Neural-network predictions for materials that may not exist (not calculations).

an ML model of the study of a defect (r2SCAN+rVV10, against HSE06's band edges) run on GeAs4Te7 (P-3m1), Sn-for-Te substitution (remark: further charges may be stable) finished: E_f(defect) at EF = (EV + EC)/2 for the most favorable chemical potentials = 0.69 eV